These calculated values have been blurred a little, so none is exact

C on O's site next to C on O's site in beta-Ga2O3 (space group C2/m) was studied in approximate HSE06, where its (−/2−) charge transition level above the VBM equals 3.16 eV.